A fitted model's guesses for materials that may not exist (not calculations):

When Ag1 Cs2 O7 P2 (Cc, No. 9) is calculated with ML-r2SCAN, the universal anisotropy index is 1.11. When Ge1 Pt1 Sn2 Sr1 (P3m1, No. 156) is calculated with ML-r2SCAN, the interband ε2 (1.5 eV) is 22.9.